# Learned estimates of DFT results for materials that may not exist (not simulated directly)

Within ML-r²SCAN, Sr3Er2In3Cl13 in Cmcm is found to have a clamped-ion permittivity ε_∞ computed with the r2SCAN functional of 3.42. Within ML-r2SCAN with HSE06 band edges, Pt₃Si on ZnSe(110) (remark: this method failed a lab check) is found to have a Schottky barrier Φ_n of 1.07 eV. Within ML-r²SCAN, SrY6Mg2Zn10Ni3 in R-3m is found to have a bulk modulus K of 68 GPa. Within ML-r2SCAN+rVV10, amorphous Ta₂O₅-Al₂O₃-Nb₂O₅ (molar ratio 93:4:3) (remark: a learned potential made the glass) is found to have a formation energy E_f of -3.03 eV/atom. Within ML-HSE, amorphous Si63La33Al4 oxynitride with 30% N (remark: a learned potential made the glass) is found to have an estimated electronic band gap taking tail states into account of 4.39 eV. Within an ML model of a learned potential, amorphous Ca₀.₅₅Si₀.₃₃Al₀.₁₂O₀.₇₄N₀.₄₃ is found to have a mass density of 3.22 g/cm3. Within ML-RPBE, the (10-14) surface of ZrTiC2 in R-3m is found to have a RPBE ΔE_ads(*N) of -0.28 eV. amorphous Ge₄₃Te₂₇Se₂₁Sb₆Si₃ was studied in ML-HSE (remark: a learned potential made the glass), where its estimated band gap excluding tail states equals 1.43 eV.